1. film of Ce(001) on B-terminated aluminium diboride-structured NbB2(0001): ML-r2SCAN+rVV10 (remark: this method failed a lab check) separation work 4.58 J/m^2
2. film of TiN(001) on orthorhombic perovskite-structured LaInO3(001): ML-r2SCAN+rVV10 (remark: this method failed a lab check) separation work 1.87 J/m^2
3. In(101) on Na2O(110) (antifluorite structure): ML-r2SCAN+rVV10 (remark: this method failed a lab check) separation work 0.96 J/m^2
4. film of Cd(0001) on fluorite-structured CeO2(110): ML-r2SCAN+rVV10 (remark: this method failed a lab check) separation work 1.00 J/m^2
5. Nb(110) on TaSi2(0001) (C40 structure): ML-r2SCAN+rVV10 (remark: this method failed a lab check) separation work 4.81 J/m^2
6. Sb(0001) on KBr(110) (rock salt structure): ML-r2SCAN+rVV10 (remark: this method failed a lab check) separation work 0.20 J/m^2
7. film of Pt(111) on rutile-structured IrO2(101): ML-r2SCAN+rVV10 (remark: this method failed a lab check) separation work 2.36 J/m^2
8. film of Mg(0001) on fluorite-structured NiSi2(111): ML-r2SCAN+rVV10 (remark: this method failed a lab check) separation work 1.77 J/m^2
9. film of Ag(001) on Fe2P-structured Pd2Si(10−11): ML-r2SCAN+rVV10 (remark: this method failed a lab check) separation work 2.15 J/m^2
10. film of Ag(111) on β-YF3-structured YF3(111): ML-r2SCAN+rVV10 (remark: this method failed a lab check) separation work 0.47 J/m^2
11. film of Ir(111) on Al-terminated 211 MAX-structured Nb2AlC(0001): ML-r2SCAN+rVV10 (remark: this method failed a lab check) separation work 5.03 J/m^2
12. film of In(101) on Al2O3(100) (β-gallia type): ML-r2SCAN+rVV10 (remark: this method failed a lab check) separation work 0.36 J/m^2
13. Ir(111) on MoB(112) (α-MoB structure): ML-r2SCAN+rVV10 (remark: this method failed a lab check) separation work 4.84 J/m^2
14. film of Cu(001) on SnO2-terminated cubic perovskite-structured BaSnO3(001): ML-r2SCAN+rVV10 (remark: this method failed a lab check) separation work 1.68 J/m^2
15. film of Cr(110) on molybdenum disilicide-structured MoSi2(110): ML-r2SCAN+rVV10 (remark: this method failed a lab check) separation work 4.38 J/m^2
16. Zn(0001) on NbO(110) (niobium monoxide structure): ML-r2SCAN+rVV10 (remark: this method failed a lab check) separation work 2.33 J/m^2
17. film of Co(0001) on CuAl2-structured Mo2B(101): ML-r2SCAN+rVV10 (remark: this method failed a lab check) separation work 4.59 J/m^2
18. film of Co(0001) on MnP-structured NiGe(210): ML-r2SCAN+rVV10 (remark: this method failed a lab check) separation work 2.94 J/m^2
19. film of AgMg(110) on Sr-terminated orthorhombic perovskite-structured SrSnO3(010): ML-r2SCAN+rVV10 (remark: this method failed a lab check) separation work 0.84 J/m^2
20. film of Cu3Au(111) on Al-terminated γ-LiAlO2-structured LiAlO2(101): ML-r2SCAN+rVV10 (remark: this method failed a lab check) separation work 1.23 J/m^2
21. Ag(001) on NaCl(110) (rock salt structure): ML-r2SCAN+rVV10 (remark: this method failed a lab check) separation work 0.46 J/m^2
22. AgMg(110) on Mo-ended Mo3Si(001) (A15 structure): ML-r2SCAN+rVV10 (remark: this method failed a lab check) separation work 2.51 J/m^2
23. film of Ru(0001) on Ti-terminated 312 MAX-structured Ti3AlC2(0001): ML-r2SCAN+rVV10 (remark: this method failed a lab check) separation work 5.64 J/m^2
24. film of Ag(001) on scheelite-structured SrMoO4(001): ML-r2SCAN+rVV10 (remark: this method failed a lab check) separation work 0.52 J/m^2
25. film of Ir(001) on B-terminated aluminium diboride-structured TiB2(0001): ML-r2SCAN+rVV10 (remark: this method failed a lab check) separation work 5.64 J/m^2
26. film of Rh(001) on orthorhombic perovskite-structured YAlO3(100): ML-r2SCAN+rVV10 (remark: this method failed a lab check) separation work 1.73 J/m^2
27. film of Cu3Au(111) on C40-structured TaSi2(11−21): ML-r2SCAN+rVV10 (remark: this method failed a lab check) separation work 3.05 J/m^2
28. Pb(111) on KTaO3(110) (cubic perovskite structure): ML-r2SCAN+rVV10 (remark: this method failed a lab check) separation work 0.39 J/m^2
29. Tl(0001) on MgF2(100) (rutile structure): ML-r2SCAN+rVV10 (remark: this method failed a lab check) separation work 0.22 J/m^2
30. Cu(001) on SrO(001) (rock salt structure): ML-r2SCAN+rVV10 (remark: this method failed a lab check) separation work 0.91 J/m^2
31. film of Pt(001) on cubic perovskite-structured SrVO3(110): ML-r2SCAN+rVV10 (remark: this method failed a lab check) separation work 1.41 J/m^2
32. film of Ti(0001) on calcite-structured MgCO3(10−14): ML-r2SCAN+rVV10 (remark: this method failed a lab check) separation work 1.51 J/m^2